Surrogate-model predictions

According to ML-r²SCAN+rVV10, Pnma Ni2Ge(100) on P63/mmc LaSeF(10-10) (remark: this method failed a lab check: work of separation) has a work of separation of 0.48 J/m^2. According to ML-r²SCAN+rVV10, the orthorhombic Hf$_3$AlN(001)/cubic ErSb(100) interface has a work of separation of 1.99 J/m^2. At the ML-r²SCAN+rVV10 level, the hexagonal MoC(10$\bar{1}$1)/cubic BeS(110) interface (remark: this method failed a lab check: work of separation) shows a work of separation of 1.31 J/m^2. According to ML-r²SCAN+rVV10, the cubic CrN(100)/zircon-type HfSiO$_4$(110) interface has a work of separation of 1.4 J/m^2. According to ML-r²SCAN+rVV10, Al3Sc(111) on Co-ended CoSi(111) (FeSi structure) (remark: this method has passed no lab check, and failed one on pairs that react) has a work of separation of 2.99 J/m^2. At the ML-r²SCAN+rVV10 level, the tetragonal Nb$_5$Te$_4$(110)/tetragonal ZrSiSe(001) interface shows a work of separation of 0.43 J/m^2. According to ML-r²SCAN+rVV10, Pbam Pb3O4(100) on P-3m1 Li2CeP2(0001) has a work of separation of 0.71 J/m^2. According to ML-r²SCAN+rVV10, the TiO$_2$(101) (I4$_1$/amd)/monoclinic Cu$_2$GeS$_3$(010) interface has a work of separation of 0.96 J/m^2.